# Predictions of a model fitted to DFT (not first-principles results)

ML-r2SCAN+rVV10 predicts that C₈H₁₄N₄O₆P₂ (No. 2) has a distance to the next conduction band of 0.10 eV.